Approximate values from a learned model for known or invented materials (not simulated directly)

Task: estimate the ML-r2SCANh result for monoclinic Ta3CdHgTl3O14 (space group C2/c, monoclinic) (remark: without LO-TO splitting).
Answer: maximum zone-center phonon frequency (no LO-TO splitting) 815 cm⁻¹